Surrogate-model predictions

With surrogate HSE06, we obtain for an interstitial N atom as a nearest neighbour of In substituting for Hf in monoclinic HfO2 (P21/c) a binding energy (positive if they attract) (between neutral defects) of 2.53 eV.